ML-HSE06 hybrid DFT predicts that a Br self-interstitial in K₂NaGeBr₇ in P2₁/c, no. 14 (remark: further charges may be stable) has a transition level above valence band (0/-1) of 1.6 eV.
ML-HSE06 hybrid DFT predicts that Mg incorporated on the Al sublattice in Ga₇AlAs₈ in F4̄3m, no. 216 (remark: further charges may be stable) has a transition level above valence band (0/-1) of 0.0 eV.
ML-r2SCAN with HSE06 band edges gives a vacancy on the O sublattice in Au₂O₃ in Fdd2, no. 43 (remark: further charges may be stable) a transition level above valence band (0/-1) of 1.9 eV.
ML-r2SCAN with HSE06 band edges predicts that N on O's site in CaZrV2O8 in I-4m2 (remark: further charges may be stable) has a transition level above valence band (0/-1) of 2.0 eV.
ML-r2SCAN+rVV10 with HSE06 band edges gives F incorporated on the Se sublattice in ScPSe₃O in P1̄, no. 2 (remark: further charges may be stable) a transition level above valence band (0/-1) of 1.2 eV.
ML-r2SCAN with HSE06 band edges predicts that K incorporated on the Ba sublattice in BaAg₂O₂ in I4₁/amd, no. 141 (remark: further charges may be stable) has a transition level above valence band (0/-1) of 0.2 eV.
ML-r2SCAN meta-GGA gives Ge incorporated on the Si sublattice in Zn₃SiC₇ in F4̄3m, no. 216 (remark: further charges may be stable) a transition level above valence band (0/-1) of 1.9 eV.
ML-r2SCAN with HSE06 band edges gives Nb on Zr's site in Th7ZrO16 in P-1 (remark: further charges may be stable) a transition level above valence band (0/-1) of 4.5 eV.
ML-DD-RSH-CAM predicts that antisite Zn on the Te sublattice in Mg₆Zn₂NiTe₉ in Cc, no. 9 (remark: further charges may be stable) has a transition level above valence band (0/-1) of 2.2 eV.
ML-r2SCAN with HSE06 band edges predicts that Mn incorporated on the Sc sublattice in MgSc₄Al₆O₁₆ in C2/m, no. 12 (remark: further charges may be stable) has a transition level above valence band (0/-1) of 3.4 eV.
ML-r2SCAN with HSE06 band edges gives Mo on As's site in Sr4GeAs4 in P-43n (remark: further charges may be stable) a transition level above valence band (0/-1) of 1.0 eV.
ML-r2SCAN with HSE06 band edges gives B on Sb's site in Ba2YSbO6 in Fm-3m (remark: further charges may be stable) a transition level above valence band (0/-1) of 1.5 eV.
ML-r2SCAN+rVV10 with HSE06 band edges gives Mg incorporated on the Si sublattice in SiSe₂ in Ibam, no. 72 (remark: further charges may be stable) a transition level above valence band (0/-1) of 0.9 eV.
ML-r2SCAN with HSE06 band edges gives Cu on Zn's site in ZnSn2O5 in Cmcm (remark: further charges may be stable) a transition level above valence band (0/-1) of 2.9 eV.
ML-HSE06 hybrid DFT gives C incorporated on the As sublattice in HoAsO₄ in I4₁/amd, no. 141 (remark: further charges may be stable; 4f levels left out) a transition level above valence band (0/-1) of 1.7 eV.
ML-r2SCAN with HSE06 band edges gives N incorporated on the S sublattice in LaCuTeS in R3̄m, no. 166 (remark: further charges may be stable) a transition level above valence band (0/-1) of 0.0 eV.
ML-r2SCAN+rVV10 with HSE06 band edges gives Li incorporated on the Mg sublattice in MgBaSe₂ in I4̄2d, no. 122 (remark: further charges may be stable) a transition level above valence band (0/-1) of 0.7 eV.
ML-r2SCAN with HSE06 band edges predicts that Li incorporated on the Ca sublattice in BaCa₂N₂ in P3̄m1, no. 164 (remark: further charges may be stable) has a transition level above valence band (0/-1) of 0.4 eV.
ML-r2SCAN+rVV10 with HSE06 band edges predicts that C on Bi's site in BaMg2Bi2 in P-3m1 (remark: further charges may be stable) has a transition level above valence band (0/-1) of 0.1 eV.
ML-r2SCAN with HSE06 band edges predicts that vanadium incorporated on the Tb sublattice in Tb₃CuSiTe₇ in P6₃, no. 173 (remark: further charges may be stable; 4f levels left out) has a transition level above valence band (0/-1) of 0.7 eV.
ML-r2SCAN+rVV10 with HSE06 band edges gives N incorporated on the Sb sublattice in InAlSb₂ in P4̄m2, no. 115 (remark: further charges may be stable) a transition level above valence band (0/-1) of 0.9 eV.
ML-r2SCAN with HSE06 band edges gives Be incorporated on the B sublattice in NaGeB₆ in Cmcm, no. 63 (remark: further charges may be stable) a transition level above valence band (0/-1) of 0.8 eV.
ML-HSE06 hybrid DFT predicts that Be incorporated on the Zr sublattice in Ba₂Zr₃O₈ in C2/m, no. 12 (remark: further charges may be stable) has a transition level above valence band (0/-1) of 1.6 eV.
ML-r2SCAN with HSE06 band edges predicts that F incorporated on the S sublattice in MgS in R3m, no. 160 (remark: further charges may be stable) has a transition level above valence band (0/-1) of 3.9 eV.
ML-HSE06 hybrid DFT predicts that In vacancy in Ag2InGaO4 in I-4 (remark: further charges may be stable) has a transition level above valence band (0/-1) of 0.8 eV.
ML-r2SCAN with HSE06 band edges gives Li incorporated on the Be sublattice in BeTe in P6₃mc, no. 186 (remark: further charges may be stable) a transition level above valence band (0/-1) of 0.1 eV.
ML-HSE06 hybrid DFT gives Cl incorporated on the O sublattice in MgHf₂O₅ in Cmcm, no. 63 (remark: further charges may be stable) a transition level above valence band (0/-1) of 5.9 eV.
ML-HSE06 hybrid DFT predicts that W on Sb's site in GaSb in F-43m (remark: further charges may be stable) has a transition level above valence band (0/-1) of 0.2 eV.
ML-r2SCAN+rVV10 with HSE06 band edges predicts that Ru incorporated on the Se sublattice in SiSb₄Se₈ in Amm2, no. 38 (remark: further charges may be stable) has a transition level above valence band (0/-1) of 0.5 eV.
ML-HSE06 hybrid DFT gives Rh on Hf's site in Sr6CaHf(BO3)6 in R-3 (remark: further charges may be stable) a transition level above valence band (0/-1) of 1.3 eV.
ML-r2SCAN with HSE06 band edges gives Os incorporated on the vanadium sublattice in Ag₂VO₂(AsO₄) in P1̄, no. 2 (remark: further charges may be stable) a transition level above valence band (0/-1) of 2.4 eV.
ML-DD-RSH-CAM predicts that C on As's site in LaAs2 in P21/c (remark: further charges may be stable) has a transition level above valence band (0/-1) of 0.2 eV.